Machine-learning estimates, not calculations

With ML-estimated HSE06, we obtain for a defect pair of fluorine at an interstitial site and copper at an interstitial site in monoclinic hafnium oxide (P2₁/c, #14) an association energy for (Cuᵢ–Fᵢ)⁺¹ from Cuᵢ⁺² + Fᵢ⁻¹ (energy released on pairing) of 0.86 eV.